Estimates, from a fitted model

For each compound: ML-estimated E_g [electronvolts]; ML-estimated thermal conductivity [W/(m K)]
rhombohedral O0.03B0.97 (R-3m, No. 166) = 1.81 63
Mg3Si2 = 0.76 5.8
Y2Te3 = 1.15 1.69
Al0.08Ga0.92As = 1.51 13.9
Cu3Sb0.96Ge0.04S4 = 0.90 3.25
LaGaSSeO = 2.36 1.77
SnFeK2As3 = 0.58 1.45
Sr0.92Ba0.08TiO3 = 3.27 7.0